Estimates, from a fitted model

# ML-estimated elastic modulus E [GPa]; ML-estimated characteristic Debye temperature [K]
Ga4SiC4, 240 585
Ag2Bi8O13, 65 211
CTa0.2Ti0.8, 490 783
CaTiNb [Im-3m, no. 229], 57 250
Ba0.42Ni4Sb11.2Sn0.8, 110 259
Ti5SnB2, 220 498
Al0.7Sn0.3N, 240 629
SrRuS3, 80 294
Ge2P3Ru5, 240 401
H3N3O6P3RbSr, 57 370
Cu2MnO, 100 305
MgNi [Fm-3m, no. 225], 100 396
RhGe2, 150 340
Rh2Ru2O7, 230 491
GdAlSe3, 61 230
Hf2Nb3B2N3, 430 535
Hf3GaS, 180 269
Zn0.92Ni4Sb9.7Sn2.3, 100 250
KCaPdN, 58 261
LiCaAs, 90 386
Sc9Se2, 100 341
zirconium monoboride, 320 601
SnGa4O7, 90 367
Ni0.16Te0.84, 55 179
Sc6GeTe10, 65 229
C0.9975Ga0.0025, 1100 2176
Dy3Nb0.2Ta0.8O7, 210 425
HfSbO4, 200 427
Nd3.9Pr0.1Mn2Cd0.97Si4, 120 303
W0.9Mo0.1C, 649 666
Si5Te8, 24 146
Tc0.88Ni0.12 [P63/mmc, no. 194], 370 463